Output of a DFT surrogate for materials that may not exist.

When the (10-10) surface of Ti15Ag2Hg2Al (space group R-3c) is calculated with ML-r²SCAN+rVV10, the surface energy is 2.21 J/m2.